According to ML-r²SCAN+rVV10, Al2O3-SiO2 glass (molar ratio 86.9:13.1) (remark: a learned potential made the glass) has an elastic modulus of 157 GPa. According to ML-HSE06 + SOC, the HgMgTe (31.25% Hg)/Cd0.8125Mg0.1875Se0.125Te0.875 heterojunction, strained to MgTe (001) (remark: this method failed a lab check) has a conduction band offset ΔE_c (positive if lower in the first layer) of -0.06 eV.